Estimated by a model fitted to DFT

Compound; Symmetry; System; Functional; Result
alpha-Al2O3; R-3c; Ta on Al's site next to interstitial Cu; ML-predicted HSE; pair binding energy for Ta_Al^{0} + Cu_i^{+1} → (Ta_Al–Cu_i)^{+1} (positive means attraction) 0.97 eV
bixbyite In2O3; -; Al–Ba defect pair (Al_In–Ba_In); estimated HSE; pair binding energy for Fermi level at the conduction band minimum (positive means attraction) 0.33 eV